Calculated results with some random noise added

Calculations on the nearest-neighbour configuration of substitutional B on the Si site and the O_i defect in diamond cubic Si with approximate HSE06 yield a binding energy for all-neutral constituents of 0.11 eV. Calculations on a Mg_Hf substitution paired with a S_O substitution in monoclinic HfO2 (P21/c) with approximate HSE06 yield a binding energy when E_F lies at the conduction band's bottom of 0.8 eV.